Rough figures, taken from calculations and perturbed at random

At the approximate r2SCAN level, substitutional Ta on the Au sublattice diffusing with a Au vacancy in Au (Fm-3m) (fcc) shows a migration barrier (in all three dimensions) of 1.9 eV.

At the approximate HSE06 level, vacancy-mediated Sn_Zn (V_Zn partner) in charge state 0 in ZnSe (zinc-blende) shows a migration barrier (in all three dimensions) of 1.14 eV.

According to approximate r2SCAN, F_O + V_O complex [+3] in α-Al2O3 (remark: The guest and the vacancy have formal charges of one sign, so they may repel, and be kept together only by the definition) has a migration barrier (in all three dimensions) of 1.68 eV.

According to approximate HSE06, Ga_Si + V_Si complex in the 0 charge state in Si (Fd-3m) (diamond-cubic, unpaired electrons: 1) has a migration barrier (in all three dimensions) of 1.77 eV.